Predictions of a model fitted to DFT for possibly hypothetical materials (not first-principles results):

Am1 Cu1 O1 Te1 (space group P4/nmm), (001) slab by ML-DFT-r2SCAN => surface energy 0.54 J/m²
rock-salt LaBi(100)/rock-salt KF(100) interface by ML-r²SCAN+rVV10 with HSE06 band edges (remark: this method failed a lab check) => electron barrier 1.60 eV
a-Si-B-Y-O-N (cation ratio Si:B:Y = 85:8:7, N/(N+O) = 0.46) by ML-r²SCAN+rVV10 (remark: a learned potential made the glass) => Young's modulus 137 GPa
a-HfAlLaSiOx (Hf:Al:La:Si = 69:16:11:4) by ML-r²SCAN+rVV10 (remark: a learned potential made the glass) => formation energy -3.65 eV/atom
TaPd2 on top of ZnO(0001) by ML-r²SCAN with HSE06 band edges (remark: this method failed a lab check) => electron barrier -0.75 eV
DySc(BO3)2 (space group R-3), at 300 K by ML-DFT-r2SCAN => isotopically pure lattice thermal conductivity 7.4 W/(m K)
P213 RuSi(110) on Pnma BaH2(100) by ML-r²SCAN+rVV10 with HSE06 band edges => valence offset (film less substrate) 2.21 eV
Ta3CoB5 (space group P-62c), (0001) surface by ML-r²SCAN+rVV10 => work function 4.59 eV
In3Au on amorphous SiO2 by ML-DFT-r2SCAN (remark: a learned potential made the glass) => unrelaxed work of separation 0.08 J/m²
BaZr0.25Ti0.75O3/CaSnO3 on Ba0.5Pb0.5SnO3(001) by an ML model of a dielectric-dependent hybrid + SOC (remark: this method failed a lab check) => hole barrier from the first layer into the second 0.76 eV
ordered In0.2Al0.8As (space group I-4m2) by ML-r²SCAN+rVV10 => hole mass 0.57 m_e
junction between β-Al0.25In0.5Ga1.25O3 and β-Ga1.75Al0.25O3 on a (001) β-Al1.25In0.5Ga0.25O3 substrate by an ML model of a dielectric-dependent hybrid + SOC (remark: this method failed a lab check) => electron barrier from the first layer into the second 0.34 eV